Estimated by a model fitted to DFT

When the Bi2Ir2O7(111)/CaAgAs(10-10) interface is calculated with estimated r2SCAN+rVV10 (remark: this method failed a lab check: work of separation), the ideal work of separation is 1.82 J/m2. When the Ta2N(0001)/NbB2(10-11) interface is calculated with estimated r2SCAN+rVV10, the ideal work of separation is 5.21 J/m2. We ran estimated r2SCAN+rVV10 on the NbAu2(10-10)/ZnSe(111)A interface (remark: this method failed a lab check: work of separation) and found that its ideal work of separation is 2.14 J/m2. We ran estimated r2SCAN+rVV10 on the TaO2(110)/SrO2(001) interface (remark: this method failed a lab check: work of separation) and found that its ideal work of separation is 0.83 J/m2. We ran estimated r2SCAN+rVV10 on the ZrH2(112)/Mg3P2(110) interface (remark: this method failed a lab check: work of separation) and found that its ideal work of separation is 1.53 J/m2. When P-6m2 MoC(10-10) on Pm-3m BaMoO3(111) is calculated with estimated r2SCAN+rVV10, the ideal work of separation is 3.88 J/m2. We ran estimated r2SCAN+rVV10 on Pm-3m MgPd(110) on Fd-3m Ti2C(100) and found that its ideal work of separation is 2.39 J/m2. When the Ti2AlN(0001)/NbSe2(0001) interface is calculated with estimated r2SCAN+rVV10, the ideal work of separation is 3.09 J/m2. We ran estimated r2SCAN+rVV10 on the LaSn3(110)/ZnSiAs2(110) interface (remark: this method failed a lab check: work of separation) and found that its ideal work of separation is 1.07 J/m2. We ran estimated r2SCAN+rVV10 on Pbam Y4C5(110) on Pm-3m TmIn3(110) and found that its ideal work of separation is 1.63 J/m2. We ran estimated r2SCAN+rVV10 on the SrCN2(11-20)/WS2(0001) interface and found that its ideal work of separation is 0.4 J/m2. We ran estimated r2SCAN+rVV10 on the Cu(110)/Cu2CdSnTe4(103) interface (remark: this method failed a lab check: work of separation) and found that its ideal work of separation is 1.72 J/m2.